amorphous Al57Ba29Mo14 oxide | ML-r2SCAN+rVV10 (remark: a learned potential made the glass) | density: 4.2 g/cc
Nb0.58Si0.42Ox glass | ML-r2SCAN+rVV10 (remark: a learned potential made the glass) | energy of formation ΔE_f: -2.9 eV per atom
CuAl(11-2) (C2/m) contact to CaGa2As2(10-14) (R-3m) | ML-r2SCAN+rVV10 with HSE06 band edges (remark: this method failed a lab check) | Schottky barrier height for electrons: 0.8 eV
YZn/Si(001) interface | ML-r2SCAN meta-GGA | interface energy per unit area: -0.3 J m-2
Mg2PN3 (Cmc21), Si on N's site | ML-r2SCAN with HSE06 band edges (remark: further charges may be stable) | (+/0) defect level above the top of the valence band: 1.5 eV
Ga(010)/Ta2C(01−12) (anti-CdI2 type) | ML-r2SCAN+rVV10 (remark: this method failed a lab check) | work of separation (WoS): 3.1 J m-2
Ca2SbO4 (I-42d) | ML-r2SCAN+U (remark: without LO-TO splitting) | top zone-centre optical mode: 651 1/cm
magnesium manganese zinc sulfide MgMnZn4S6 (Pmmn, #59) | ML-r2SCAN+rVV10 | isotope-pure κ_ph at T = 300 K, averaged over directions (BTE, r2SCAN): 16 W/mK
amorphous Al2O3/crystalline Rh3Ba interface | ML-r2SCAN meta-GGA (remark: a learned potential made the glass) | unrelaxed work of separation: 1.8 J m-2
Nb2Co2GaBi intermetallic (I-42d, #122) | ML-r2SCAN meta-GGA | optical dielectric constant calculated with r2SCAN: 24
AlTi2 intermetallic (P63/mmc, #194), V_Ti^{0} defect, Ti-rich conditions | ML-r2SCAN meta-GGA | defect formation enthalpy ΔH_f: 2.1 eV
lanthanum tin nitride La3SnN (Pm-3m, #221), (310) surface | ML-r2SCAN+rVV10 | γ_surf: 1.1 J m-2
Sn2LiKH10N6 (Pnma, #62) | ML-HSE06 hybrid DFT | clamped-ion dielectric permittivity ε(∞): 3.2
single-layer arsenene/NiAl(110) interface | ML-r2SCAN+rVV10 with HSE06 band edges (remark: this method failed a lab check) | Schottky barrier height for electrons: 0.7 eV
NaPd3HgMg4 intermetallic (P6/mmm, #191) | ML-r2SCAN meta-GGA | predicted band gap: 0.0 eV
interface of PbTiO3 with K0.5Ag0.5Ta0.75Sb0.25O3 on a (001) KTa0.25Nb0.75O3 substrate | an ML model of a dielectric-dependent hybrid+SOC (remark: this method failed a lab check) | conduction band lineup (K0.5Ag0.5Ta0.75Sb0.25O3 measured from PbTiO3): 0.4 eV
Hf0.5Al0.28Sr0.22Ox glass | ML-r2SCAN with HSE06's shift (remark: a learned potential made the glass; this method failed a lab check) | predicted Tauc band gap: 5.6 eV
ScNiGa2 (Cmcm), neutral Ga vacancy, Ga-rich | ML-r2SCAN meta-GGA | defect formation enthalpy ΔH_f: 2.4 eV
monolayer HfS2 on Ir(110) | ML-r2SCAN+rVV10 | unrelaxed work of separation W_sep: 2.1 J m-2
potassium sodium aluminum arsenide K2NaAlAs2 (Ibam, #72), (010) surface | an ML model of the study of adsorption in HSE06 (starting from r2SCAN's structures) | DFT-HSE06 adsorption energy of atomic sulfur: -0.2 eV
Co7Pt3 intermetallic (C2/m, #12), (510) surface | ML-r2SCAN meta-GGA | workfunction: 5.0 eV
Pb9Cl2O8F16 (P-1, #2) | ML-HSE06 hybrid DFT | predicted band gap: 5.3 eV
InZnAsS (R3m, #160), H_i defect, growth conditions giving the lowest defect formation energy | ML-r2SCAN+rVV10 with HSE06 band edges (remark: further charges may be stable) | midgap formation energy: 1.5 eV
Al0.73Nb0.19Hf0.08Ox glass | ML-r2SCAN+rVV10 (remark: a learned potential made the glass) | density: 4.3 g/cc
amorphous SiO2/TiAl interface | ML-r2SCAN meta-GGA (remark: a learned potential made the glass) | unrelaxed work of separation: 1.3 J m-2
cadmium gallium phosphide CdGa3P4 (Cmcm, #63) | ML-r2SCAN meta-GGA | E_form: -0.3 eV per atom
Hf4C2SbS (P-6m2, #187), V_S migration, path: the easiest | ML-r2SCAN on a learned potential's paths | migration barrier: 3.2 eV
palladium copper telluride Pd5Cu2Te (I4/mmm, #139) | ML-r2SCAN meta-GGA | E_form: -0.2 eV per atom
thallium barium oxide Tl2BaO2 (P-3m1, #164) | ML-HSE06 hybrid DFT | predicted band gap: 2.2 eV
NiTcO3 (R3c) | ML-r2SCAN+U | B_0: 219 GPa
magnesium germanide Mg2Ge (Fm-3m, #225), substitutional vanadium impurity at the Ge site | ML-r2SCAN with HSE06 band edges (remark: further charges may be stable) | (+/0) defect level above the top of the valence band: 0.1 eV
crystalline Ti3Mo on amorphous Al2O3 with 4.5 O/nm² between them | ML-r2SCAN meta-GGA (remark: a learned potential made the glass) | unrelaxed work of separation: 2.7 J m-2